Approximate values from a learned model for possibly hypothetical materials

RaLiBeSi2P3 (Pmma), at 300 K / ML-r2SCAN+rVV10 / κL (isotopically pure) 4 W/(m K)
SiBr2 (P63/mmc, hexagonal), temperature: 300 / ML-r2SCAN+rVV10 / isotopically pure average lattice thermal conductivity at 300 K (r2SCAN, BTE) 3 W/(m K)
LiInSiO4 (Pnma, orthorhombic) / ML-DFT-r2SCAN / isotopically pure average lattice thermal conductivity at 300 K (r2SCAN, BTE) 4 W/(m K)
ordered NaTa0.5Nb0.5O2 (Pmma, orthorhombic), T = 300 K / ML-DFT-r2SCAN / κL (isotopically pure) 27 W/(m K)